Estimated by a model fitted to DFT

ML-HSE06 predicts that C on O's site next to interstitial O in beta-Ga2O3 (C2/m) (remark: shallow levels aren't counted) has an E(+2/+4) - E<sub>VBM</sub> of 1.8 eV.
surrogate HSE06 predicts that a vacancy of O next to interstitial Be in alpha-Al2O3 (R-3c) has a complex binding energy (isolated defects minus complex) for (V<sub>O</sub>–Be<sub>i</sub>)<sup>+4</sup> from V<sub>O</sub><sup>+2</sup> + Be<sub>i</sub><sup>+2</sup> of -1.11 eV.
surrogate HSE06 predicts that substitutional As on the O site complexed with substitutional N on the O site (As<sub>O</sub>–N<sub>O</sub>) in cubic yttria (remark: shallow levels aren't counted) has an E(-2/0) - E<sub>VBM</sub> of 3.41 eV.
ML-predicted HSE06 predicts that Ca on B's site next to interstitial Co in h-BN (P63/mmc) (remark: shallow levels aren't counted) has an E(-1/0) - E<sub>VBM</sub> of 5.26 eV.
ML-predicted HSE06 predicts that substitutional As on the N site complexed with substitutional Sr on the Al site (As<sub>N</sub>–Sr<sub>Al</sub>) in w-aluminum nitride (remark: shallow levels aren't counted) has an E<sub>CBM</sub> - E(+3/+4) of 5.14 eV.
ML-predicted HSE06 predicts that C on Zr's site next to a vacancy of Zr in monoclinic ZrO2 (P21/c) (remark: shallow levels aren't counted) has an E(0/+1) - E<sub>VBM</sub> of 0.85 eV.
ML-HSE06 predicts that substitutional N complexed with an interstitial Na atom (N<sub>C</sub>–Na<sub>i</sub>) in C (carbon) (Fd-3m) has a complex binding energy (isolated defects minus complex) for neutral defects of 3.41 eV.
ML-HSE06 gives substitutional B on the Ga site complexed with substitutional Si on the N site (B<sub>Ga</sub>–Si<sub>N</sub>) in wurtzite gallium nitride a complex binding energy (isolated defects minus complex) for (B<sub>Ga</sub>–Si<sub>N</sub>)<sup>+3</sup> from B<sub>Ga</sub><sup>0</sup> + Si<sub>N</sub><sup>+3</sup> of 2.49 eV.